These calculated values have been blurred a little, so none is exact

Compound; Symmetry; System; Method; Remark; Result
rocksalt MgO; -; defect pair of an aluminum atom occupying a magnesium lattice site and a lithium atom occupying a magnesium lattice site (Al_Mg–Li_Mg); approximate HSE06 hybrid DFT; -; E_b for Al_Mg• + Li_Mg′ → (Al_Mg-Li_Mg)× (positive means attraction) 0.25 eV
hexagonal GaN; -; defect pair of an oxygen atom occupying a nitrogen lattice site and a tin atom occupying a gallium lattice site (O_N–Sn_Ga); approximate HSE06 hybrid DFT; -; E_b for neutral pair from neutral constituents (positive means attraction) 0.47 eV
rutile GeO2; P42/mnm; Ga on Ge's site next to a vacancy of O; approximate HSE06 hybrid DFT; -; E_b for Ga_Ge′ + V_O•• → (Ga_Ge-V_O)• (positive means attraction) 0.98 eV
wurtzite ZnO; -; defect pair of a chlorine atom occupying an oxygen lattice site and the oxygen vacancy (Cl_O–V_O); approximate HSE06 hybrid DFT; -; E_b for E_F at the CBM (positive means attraction) 0.31 eV
hexagonal BN; -; defect pair of a beryllium atom occupying a boron lattice site and the boron vacancy (Be_B–V_B); approximate HSE06 hybrid DFT; "Be_B–v_B(-4) may not be converged; Be_B–v_B can rearrange into a lower defect; v_B(-3) may not be converged; v_B can rearrange into a lower defect"; E_b for Be_B′ + V_B′′′ → (Be_B-V_B)′′′′ (positive means attraction) -1.57 eV
bixbyite In2O3; Ia-3; Mg on In's site next to a vacancy of In; approximate HSE06 hybrid DFT; -; E_b for Mg_In′ + V_In× → (Mg_In-V_In)′ (positive means attraction) 0.43 eV
diamond cubic Si; -; defect pair of a substitutional aluminum dopant and oxygen at an interstitial site (Al_Si–Oᵢ); approximate HSE06 hybrid DFT; -; E_b for neutral pair from neutral constituents (positive means attraction) 0.25 eV
Ge-I; -; defect pair of fluorine at an interstitial site and hydrogen at an interstitial site (Fᵢ–Hᵢ); approximate HSE06 hybrid DFT; -; E_b for E_F at the CBM (positive means attraction) 0.27 eV
wurtzite AlN; P6₃mc, #186; defect pair of a magnesium atom occupying an aluminum lattice site and an oxygen atom occupying a nitrogen lattice site (Mg_Al–O_N); approximate HSE06 hybrid DFT; -; E_b for E_F at midgap (positive means attraction) 1.39 eV
monoclinic Ga₂O₃; -; defect pair of an indium atom occupying a gallium lattice site and interstitial oxygen (In_Ga–Oᵢ); approximate HSE06 hybrid DFT; -; E_b for In_Ga× + Oᵢ× → (In_Ga-Oᵢ)× (positive means attraction) -0.35 eV
corundum (Al₂O₃); -; defect pair of a silicon atom occupying an aluminum lattice site and interstitial oxygen (Si_Al–Oᵢ); approximate HSE06 hybrid DFT; -; E_b for neutral pair from neutral constituents (positive means attraction) 4.15 eV
4H-SiC; -; defect pair of nitrogen at an interstitial site and nitrogen at an interstitial site (Nᵢ–Nᵢ); approximate HSE06 hybrid DFT; N_i can rearrange into a lower defect; E_b for neutral pair from neutral constituents (positive means attraction) 2.62 eV
hexagonal La2O3; P-3m1; Hf on La's site next to interstitial H; approximate HSE06 hybrid DFT; -; E_b for Hf_La• + Hᵢ′ → (Hf_La-Hᵢ)× (positive means attraction) 0.64 eV
monoclinic ZrO₂; P2₁/c, #14; defect pair of an aluminum atom occupying a zirconium lattice site and hydrogen at an interstitial site (Al_Zr–Hᵢ); approximate HSE06 hybrid DFT; "the host may rearrange around Al_Zr–H_i(+2); the host may rearrange around Al_Zr(+1)"; E_b for Al_Zr• + Hᵢ• → (Al_Zr-Hᵢ)•• (positive means attraction) 0 eV
ZnGaInO₄; P2/m, #10; defect pair of a tungsten atom occupying an indium lattice site and hydrogen at an interstitial site (W_In–Hᵢ), ordered arrangement of the alloy atoms; approximate HSE06 hybrid DFT; -; E_b for W_In•• + Hᵢ• → (W_In-Hᵢ)••• (positive means attraction) -0.79 eV
monoclinic HfO₂; -; defect pair of a titanium atom occupying a hafnium lattice site and fluorine at an interstitial site (Ti_Hf–Fᵢ); approximate HSE06 hybrid DFT; "Ti_Hf–F_i can rearrange into a lower defect; F_i can rearrange into a lower defect"; E_b for Ti_Hf× + Fᵢ′ → (Ti_Hf-Fᵢ)′ (positive means attraction) -0.05 eV
rutile SnO₂; -; defect pair of a fluorine atom occupying an oxygen lattice site and the tin vacancy (F_O–V_Sn); approximate HSE06 hybrid DFT; "F_O–v_Sn can rearrange into a lower defect; v_Sn can rearrange into a lower defect"; E_b for F_O• + V_Sn′′′ → (F_O-V_Sn)′′ (positive means attraction) 1.97 eV
α-quartz SiO₂; -; defect pair of a germanium atom occupying a silicon lattice site and the oxygen vacancy (Ge_Si–V_O); approximate HSE06 hybrid DFT; the host may rearrange around Ge_Si–v_O(-2); E_b for E_F at the CBM (positive means attraction) 1.89 eV
rhombohedral LaAlO3; R-3c; vacancy of Al next to a vacancy of O; approximate HSE06 hybrid DFT; "the host may rearrange around v_Al–v_O(+1); the host may rearrange around v_Al(-1)"; E_b for V_Al′ + V_O•• → (V_Al-V_O)• (positive means attraction) 1.65 eV
2H-MoS₂; -; defect pair of a nitrogen atom occupying a sulfur lattice site and a phosphorus atom occupying a sulfur lattice site (N_S–P_S); approximate HSE06 hybrid DFT; -; E_b for N_S× + P_S′ + h⁺ → (N_S-P_S)× (positive means attraction) 0.25 eV
C-type Y₂O₃; -; defect pair of a zirconium atom occupying an yttrium lattice site and hydrogen at an interstitial site (Zr_Y–Hᵢ); approximate HSE06 hybrid DFT; -; E_b for Zr_Y• + Hᵢ′ → (Zr_Y-Hᵢ)× (positive means attraction) 0.18 eV
cuprite (Cu₂O); -; defect pair of a magnesium atom occupying a copper lattice site and a zinc atom occupying a copper lattice site (Mg_Cu–Zn_Cu); approximate HSE06 hybrid DFT; -; E_b for Mg_Cu• + Zn_Cu• → (Mg_Cu-Zn_Cu)•• (positive means attraction) -0.27 eV
CuAu-type In₀.₅Ga₀.₅As; -; defect pair of a silicon atom occupying an indium lattice site and hydrogen at an interstitial site (Si_In–Hᵢ), ordered arrangement of the alloy atoms; approximate HSE06 hybrid DFT; -; E_b for Si_In• + Hᵢ• + 2 e⁻ → (Si_In-Hᵢ)× (positive means attraction) 0.65 eV
zircon-type ZrSiO₄; -; defect pair of a phosphorus atom occupying a silicon lattice site and a phosphorus atom occupying a silicon lattice site (P_Si–P_Si); approximate HSE06 hybrid DFT; -; E_b for P_Si• + P_Si• → (P_Si-P_Si)•• (positive means attraction) -0.89 eV